Surrogate-model predictions for known or invented materials (not calculations):

P6/mmm ZrB2(10-11) on Pnnm PtO2(010) by ML-r2SCAN+rVV10 with HSE06 band edges (remark: this method failed a lab check) => ΦBp 1.1 eV
Ru(10-11) deposited on Sb2TeSe2(0001) by ML-r2SCAN+rVV10 with HSE06 band edges (remark: this method failed a lab check) => ΦBp 0.6 eV
P4/mmm Sr2Nb5O9(001) on Fm-3m RbF(100) by ML-r2SCAN+rVV10 with HSE06 band edges (remark: this method failed a lab check) => ΦBp 6.7 eV
Au(111) deposited on BaAu2P4(111), fit 3 by ML-r2SCAN+rVV10 with HSE06 band edges (remark: this method failed a lab check) => ΦBp 0.3 eV
P63/mmc Ti(10-10) on I-42d AgAlSe2(103) by ML-r2SCAN+rVV10 with HSE06 band edges (remark: this method failed a lab check) => ΦBp 1.6 eV
Re(10-10) deposited on BiAlO3(11-20) by ML-r2SCAN+rVV10 with HSE06 band edges (remark: this method failed a lab check) => ΦBp 2.7 eV
Fm-3m CoSi2(110) on Cmcm SrSO4(100) by ML-r2SCAN+rVV10 with HSE06 band edges (remark: this method failed a lab check) => ΦBp 4.5 eV
CuAl(001) deposited on MgAl2O4(110) by ML-r2SCAN+rVV10 with HSE06 band edges (remark: this method failed a lab check) => ΦBp 4.5 eV
V2B3(010) deposited on Cu2CdSiSe4(010) by ML-r2SCAN+rVV10 with HSE06 band edges (remark: this method failed a lab check) => ΦBp 0.9 eV
V3S(100) deposited on MgO(100), fit 2 by ML-r2SCAN+rVV10 with HSE06 band edges (remark: this method failed a lab check) => ΦBp 4.2 eV
ScGe(001) deposited on monoclinic Al2O3(100) by ML-r2SCAN+rVV10 with HSE06 band edges (remark: this method failed a lab check) => ΦBp 4.9 eV
Be(0001) deposited on Y2Ge2O7(001) by ML-r2SCAN+rVV10 with HSE06 band edges (remark: this method failed a lab check) => ΦBp 4.7 eV
Pm-3m HoHg(110) on I-42d AgInTe2(001) by ML-r2SCAN+rVV10 with HSE06 band edges (remark: this method failed a lab check; 4f levels left out) => ΦBp 0.6 eV
Ni3P(100) deposited on Ca2AsI(0001) by ML-r2SCAN+rVV10 with HSE06 band edges (remark: this method failed a lab check) => ΦBp 0.8 eV
TiRe(100) deposited on InF3(01-12) by ML-r2SCAN+rVV10 with HSE06 band edges (remark: this method failed a lab check) => ΦBp 6.2 eV
LaMg(111) deposited on ThO2(111) by ML-r2SCAN+rVV10 with HSE06 band edges (remark: this method failed a lab check) => ΦBp 4.8 eV
Ta(110) deposited on AlAuO3(10-11) [R-3c] by ML-r2SCAN+rVV10 with HSE06 band edges (remark: this method failed a lab check) => ΦBp 1.9 eV
CuAl2(101) deposited on Pb2ZrTiO6(110) [perovskite (100)] by ML-r2SCAN+rVV10 with HSE06 band edges (remark: this method failed a lab check) => ΦBp 3.0 eV
Ag(111) deposited on Ca3WO6(10-1) by ML-r2SCAN+rVV10 with HSE06 band edges (remark: this method failed a lab check) => ΦBp 3.6 eV
MoN(10-10) deposited on BaO2(001) by ML-r2SCAN+rVV10 with HSE06 band edges (remark: this method failed a lab check) => ΦBp 1.5 eV
HoHg(100) deposited on AlSb(110) by ML-r2SCAN+rVV10 with HSE06 band edges (remark: this method failed a lab check; 4f levels left out) => ΦBp 0.7 eV
Mg(0001) deposited on TeO3(01-12) by ML-r2SCAN+rVV10 with HSE06 band edges (remark: this method failed a lab check) => ΦBp 3.5 eV
Ag(110) deposited on Bi2O2Se(101) by ML-r2SCAN+rVV10 with HSE06 band edges (remark: this method failed a lab check) => ΦBp 1.4 eV
Pt3Si(10-1) deposited on Sb2TeSe2(0001) by ML-r2SCAN+rVV10 with HSE06 band edges (remark: this method failed a lab check) => ΦBp 0.5 eV
Pt2B(0001) deposited on CdSiAs2(110) by ML-r2SCAN+rVV10 with HSE06 band edges (remark: this method failed a lab check) => ΦBp 0.7 eV
Fe(110) deposited on RbLaS2(10-14) by ML-r2SCAN+rVV10 with HSE06 band edges (remark: this method failed a lab check) => ΦBp 2.8 eV
FeNi(100) deposited on SnSe(010) [Cmcm] by ML-r2SCAN+rVV10 with HSE06 band edges (remark: this method failed a lab check) => ΦBp 0.5 eV
Nb3B4(101) deposited on In2O3(110) by ML-r2SCAN+rVV10 with HSE06 band edges (remark: this method failed a lab check) => ΦBp 2.9 eV
P4/nmm TaMoN(001) on Pnma La2TiO5(100) by ML-r2SCAN+rVV10 with HSE06 band edges (remark: this method failed a lab check) => ΦBp 4.2 eV
IrSi(101) deposited on GaAs(100), fit 2 by ML-r2SCAN+rVV10 with HSE06 band edges (remark: this method failed a lab check) => ΦBp 0.4 eV
HoRh(110) deposited on NiO(100) by ML-r2SCAN+rVV10 with HSE06 band edges (remark: this method failed a lab check; 4f levels left out) => ΦBp 2.3 eV
P63/mmc Zr(10-10) on P63/mmc InGaO3(0001) by ML-r2SCAN+rVV10 with HSE06 band edges (remark: this method failed a lab check) => ΦBp 3.6 eV